Machine-learning estimates, not calculations

crystal, symmetry, case, theory, remark, charge-state transition level (+/-) referenced to the VBM [eV]
o-HfO2, #29, pair made of a Mg substitutional on Hf and a P substitutional on Hf, surrogate HSE06, shallow levels aren't counted, 1.35